Machine-learning estimates, not calculations

Within ML-predicted r²SCAN+rVV10, the calcium(001)/rutile-type magnesium fluoride (100) interface (remark: this method failed a lab check: a work of adhesion's change between two substrates) is found to have an interfacial cleavage energy of 0.51 J/m^2.
Within ML-predicted r²SCAN+rVV10, R-3c Ti2O3(0001) on Pnma GeSe(100) (remark: this method failed a lab check: work of separation) is found to have a work of separation (WoS) of 1.27 J/m^2.
Al(111) on MoO2(100) (tugarinovite structure) was studied in ML-predicted r²SCAN+rVV10 (remark: this method has passed no lab check, and failed one on pairs that react), where its interfacial cleavage energy equals 2.01 J/m^2.
Within ML-predicted r²SCAN+rVV10, Fm-3m gold(111) on Pm-3m YPd3(100) is found to have a work of separation (WoS) of 3.01 J/m^2.
Within ML-predicted r²SCAN+rVV10, R-3c Zr3O(11-23) on P42/mnm zinc fluoride (100) (remark: this method failed a lab check: work of separation) is found to have a work of separation (WoS) of 2.8 J/m^2.
the rhenium(0001)/MnP-type platinum silicide (111) interface was studied in ML-predicted r²SCAN+rVV10 (remark: this method has passed no lab check, and failed one on pairs that react), where its interfacial cleavage energy equals 3.51 J/m^2.
P4/mmm PdHg(110) on I4/mmm Y2BiO2(103) was studied in ML-predicted r²SCAN+rVV10, where its work of separation (WoS) equals 1.22 J/m^2.
Pm-3m PrHg(100) on Fm-3m xenon(111) was studied in ML-predicted r²SCAN+rVV10 (remark: this method failed a lab check: work of separation), where its work of separation (WoS) equals 0.38 J/m^2.
I4/mmm Y2BiO2(001) on P-3m1 CaI2(0001) was studied in ML-predicted r²SCAN+rVV10 (remark: this method failed a lab check: work of separation), where its work of separation (WoS) equals 0.26 J/m^2.
Within ML-predicted r²SCAN+rVV10, Pm-3m FeNi3(110) on R-3 calcium stannate (0001) (remark: this method failed a lab check: work of separation) is found to have a work of separation (WoS) of 0.99 J/m^2.
Within ML-predicted r²SCAN+rVV10, I4/mmm NbPd3(101) on Pbcn divanadium carbide (111) is found to have a work of separation (WoS) of 4.89 J/m^2.
I4/mcm pentavanadium trisilicide (101) on P63mc gallium nitride (10-10) was studied in ML-predicted r²SCAN+rVV10 (remark: this method failed a lab check: work of separation), where its work of separation (WoS) equals 2.91 J/m^2.
Within ML-predicted r²SCAN+rVV10, Fm-3m HoTe(100) on F-43m AlP(100) (remark: this method failed a lab check: work of separation) is found to have a work of separation (WoS) of 1.22 J/m^2.
Cmcm FeAl6(001) on I41/amd tin(110) was studied in ML-predicted r²SCAN+rVV10, where its work of separation (WoS) equals 1.7 J/m^2.
Cmmm Ta5B6(010) on F-43m CdTe(111)B was studied in ML-predicted r²SCAN+rVV10 (remark: this method failed a lab check: work of separation), where its work of separation (WoS) equals 0.99 J/m^2.
R-3m NaScO2(10-14) on P42/nmc mercuric iodide (001) was studied in ML-predicted r²SCAN+rVV10, where its work of separation (WoS) equals 0.29 J/m^2.